Surrogate-model predictions

Calculations on orthorhombic Ir<sub>2</sub>Si(001) on orthorhombic Nb<sub>2</sub>B<sub>3</sub>(010) with estimated r²SCAN+rVV10 yield a W<sub>sep</sub> of 4.9 J m-2. With estimated r²SCAN+rVV10, we obtain for α-MoB(001) on cubic ZnFe<sub>2</sub>O<sub>4</sub>(100) (remark: this method failed a lab check: work of separation) a W<sub>sep</sub> of 2.3 J m-2. Calculations on rock-salt PaAs(100) on cubic InP(110) with estimated r²SCAN+rVV10 (remark: this method failed a lab check: work of separation) yield a W<sub>sep</sub> of 1.3 J m-2. Calculations on cubic LaRh<sub>2</sub>(100) on tetragonal ZnGa<sub>2</sub>Se<sub>4</sub>(100) with estimated r²SCAN+rVV10 (remark: this method failed a lab check: work of separation) yield a W<sub>sep</sub> of 2 J m-2. Calculations on P63/mmc Ru2B3(10-12) on Cmc21 WP2(010) with estimated r²SCAN+rVV10 yield a W<sub>sep</sub> of 2.6 J m-2. With estimated r²SCAN+rVV10, we obtain for Cmcm Hf3AlN(001) on I4/mmm TiAl3(112) a W<sub>sep</sub> of 3 J m-2. With estimated r²SCAN+rVV10, we obtain for cubic SrTl(111) on α-SeO<sub>2</sub>(100) (remark: this method failed a lab check: work of separation) a W<sub>sep</sub> of 2.3 J m-2. Calculations on cubic Mo<sub>3</sub>Si(100) on MAX-phase Zr<sub>2</sub>InN(10-10) with estimated r²SCAN+rVV10 yield a W<sub>sep</sub> of 2.6 J m-2. With estimated r²SCAN+rVV10, we obtain for cubic KBr(100) on trirutile MgSb<sub>2</sub>O<sub>6</sub>(100) a W<sub>sep</sub> of 0.4 J m-2. With estimated r²SCAN+rVV10, we obtain for tetragonal V<sub>8</sub>N(100) on monoclinic As<sub>2</sub>Se<sub>3</sub>(010) (remark: this method failed a lab check: work of separation) a W<sub>sep</sub> of 3.1 J m-2. Calculations on hexagonal Ti<sub>5</sub>Si<sub>3</sub>(10-10) on cubic Cs<sub>2</sub>SnCl<sub>6</sub>(110) with estimated r²SCAN+rVV10 (remark: this method failed a lab check: work of separation) yield a W<sub>sep</sub> of 1.8 J m-2. Calculations on Fd-3m ZrMo2(111) on Fd-3m Si(100) with estimated r²SCAN+rVV10 (remark: this method failed a lab check: work of separation) yield a W<sub>sep</sub> of 4.4 J m-2. With estimated r²SCAN+rVV10, we obtain for tetragonal V<sub>8</sub>N(100) on orthorhombic CaTi<sub>2</sub>O<sub>4</sub>(021) a W<sub>sep</sub> of 3.6 J m-2. Calculations on hexagonal VB<sub>2</sub>(10-11) on L12 Ni<sub>3</sub>Si(110) with estimated r²SCAN+rVV10 yield a W<sub>sep</sub> of 4 J m-2. With estimated r²SCAN+rVV10, we obtain for monoclinic HfTe<sub>3</sub>(001) on fcc Al(100) a W<sub>sep</sub> of 0.6 J m-2. Calculations on hexagonal Ru(10-10) on hexagonal AuSn(10-10) with estimated r²SCAN+rVV10 yield a W<sub>sep</sub> of 3.2 J m-2.